# Values estimated by a neural network for known or invented materials

## Yb2Cr(SO4)2(TeO3)2 [P-1]
ML-r²SCAN results
volume scaling exponent of the magnetic moment: 0.07

## Li₂Ga₉Fe₃Pt₁₂ [No. 166]
ML-r²SCAN results
volume scaling exponent of the magnetic moment: 0.48

## BaCuMnS₃ [No. 11]
ML-r²SCAN results
volume scaling exponent of the magnetic moment: 0.33

## BaVTeO₆ [No. 163]
ML-r²SCAN results
volume scaling exponent of the magnetic moment: 0.18

## Ba₂CoFe₂ [No. 139]
ML-r²SCAN results
volume scaling exponent of the magnetic moment: 0.23

## Ti12Al2V10Si3Sb6Rh3 [R3]
ML-r²SCAN results
volume scaling exponent of the magnetic moment: 5.42

## Y2Mn2Al8Cu29Pd2 [Fm-3m]
ML-r²SCAN results
volume scaling exponent of the magnetic moment: 0.40

## CrSnN6 [P4/mmm]
ML-r²SCAN results
volume scaling exponent of the magnetic moment: 0.71

## Ag₂SrMnO₄ [No. 10]
ML-r²SCAN+U results
volume scaling exponent of the magnetic moment: 0.33

## Mg₅Ru₄O₁₅ [No. 165]
ML-r²SCAN results
volume scaling exponent of the magnetic moment: 0.32

## Zn8Co3Mn [C222]
ML-r²SCAN results
volume scaling exponent of the magnetic moment: 0.80